Approximate values from a learned model for real and hypothetical materials (not first-principles results).

Formula & Symmetry & Theory & Remark & Predicted blueshift of the absorption onset from the bandgap [eV] \\
\hline
triclinic Li$_{3}$MnV(PO$_{4}$)$_{2}$F$_{2}$ & P$\bar{1}$, #2 & ML-r2SCAN+U shifted to the HSE06 gap & - & 0.08 \\
monoclinic Tl$_{2}$BeHf$_{2}$S$_{6}$ & C2/m, #12 & ML-r2SCAN shifted to the HSE06 gap & - & 0.49 \\
Fr2CsLuF6 & Fm-3m & ML-r2SCAN shifted to the HSE06 gap & - & 0.55 \\
rhombohedral Pu$_{7}$TeRhBr$_{16}$ & R$\bar{3}$, #148 & ML-r2SCAN+rVV10 shifted to the HSE06 gap & - & 0.04 \\
rhombohedral KNdO$_{2}$ & R$\bar{3}$m, #166 & ML-r2SCAN shifted to the HSE06 gap & 4f levels left out & 0.14 \\
C18H18AuN3O4 & P1, triclinic & ML-r2SCAN+rVV10 shifted to the HSE06 gap & - & 0.07 \\
monoclinic BaAgVSe$_{4}$ & P2$_{1}$/m, #11 & ML-r2SCAN+rVV10 shifted to the HSE06 gap & - & 0.24 \\
orthorhombic K$_{2}$SnN$_{2}$ & Ibam, #72 & ML-r2SCAN+rVV10 shifted to the HSE06 gap & - & 0.34 \\